Surrogate-model predictions

* polar orthorhombic HfO2, Fe diffusing interstitially, +3 charge state: estimated r2SCAN meta-GGA migration barrier 2.71 eV
* 4H-SiC, W diffusing interstitially, +1 charge state: ML-estimated r2SCAN meta-GGA migration barrier 2.04 eV